Q: What does ML-r2SCAN+rVV10 with HSE06 band edges give for P4/mbm Hf3Si2(110) on Pnma GeS(100) (remark: this method failed a lab check)?
A: The n-type SBH is 0.63 eV.

Task: estimate the ML model of a learned potential result for amorphous Si10Se54Te36.
Answer: mass density 4.52 g/cm³

Q: What does ML-r2SCAN give for the (121) surface plane of HfNb2Mo in Immm, No. 71?
A: The work function φ is 3.95 eV.

Q: What does ML-HSE06 give for the (0001) surface plane of BaMn(TeO4)2 in R-3, No. 148 (from the bulk band edges)?
A: The ionization energy is 5.27 eV.

Task: estimate the ML-r2SCAN result for an isolated Pt solute atom in Au.
Answer: heat of solution with respect to the pure elemental solute 0.05 eV

Q: What does ML-r2SCAN give for V2Pt9Au in P4/mmm, No. 123?
A: The shear modulus is 88 GPa.

Task: estimate the ML-HSE06 result for K4Li3Co3Au2O10 in C2/m.
Answer: estimated bandgap 2.42 eV

Task: estimate the ML-r2SCAN with HSE06 band edges result for Pd2Si on c-BN(110) (remark: this method failed a lab check).
Answer: n-type SBH 2.65 eV

Q: What does ML-r2SCAN give for InGa11Co4As2P6S8 in P-4m2, No. 115?
A: The E_f is -0.59 eV atom⁻¹.

Task: estimate the ML model of the study of adsorption in HSE06+D4 (starting from r2SCAN's structures) result for the (01-18) surface plane of Hf2TiMoC4 in R-3m, No. 166.
Answer: adsorption energy ΔE_H calculated with HSE06+D4 -0.57 eV

Q: What does ML-r2SCAN give for Ba3Ca6Ce3P10 in R32?
A: The average linear thermal expansion coefficient at 300 K is 11.7 ×10⁻⁶ K⁻¹.

Task: estimate the ML model of the study of a defect (r2SCAN, against HSE06's band edges) result for interstitial H in Ba2Si5N8 in Pmn21 (remark: further charges may be stable).
Answer: ΔEf of the defect at midgap under optimal growth conditions for its formation 1.32 eV